Crystal	Symmetry	Functional	Density [g/cm³]
Fe₃Ni₂Ru₂	Cmmm	ML-DFT-r2SCAN	9.5
CaSiF₆	Cmme	ML-DFT-r2SCAN	3.09
BeZn₅Ga₂	Immm	ML-DFT-r2SCAN	6.49
BaNdGaO₄	Aem2	ML-HSEsol	7.01
Na₂LaSc₂Pd₂PbSe₉	Fddd	ML-r²SCAN+rVV10	5.83
LiIn₇P₇O₂₈(ClO₄)	P1	ML-r²SCANh	4.03
Sr₄Te₃Se	Pmm2	ML-HSE06+D3	4.93
Cd2GeRu2PtSe8	P21/c	ML-r²SCAN+rVV10	7.44
SnMo₁₇Se₃₆	P6̄m2	ML-r²SCAN+rVV10	6.72
YRuInH2	P63/mmc	ML-DFT-r2SCAN	7.30
YMoAlC	P2/c	ML-DFT-r2SCAN	5.48
Al₂Ru₂O₇	P4₁2₁2	ML-DFT-r2SCAN	5.53
Mg2HfO4	C2/m	ML-DFT-r2SCAN	5.48
Ti5CuSn4	I-4m2	ML-DFT-r2SCAN	6.93
Ca₃FeNi₄(SO₄)₈	P1̄	ML-r²SCAN+U	3.47
C₆H₁₆N₆NiTe₂	P1̄	ML-r²SCAN+rVV10	2.35